Surrogate-model predictions

crystal, case, functional, remark, result
polar orthorhombic HfO2, Ca-on-Hf substitution with a single Ta atom replacing Hf as its nearest neighbour, ML-estimated HSE06, shallow levels aren't counted, energy of the -1/-2 transition above the valence band top 5.01 eV
sapphire (Al2O3), Li_Al-Mg_Al pair, ML-estimated HSE06, shallow levels aren't counted, position of the -2/-3 level above the VBM 2.32 eV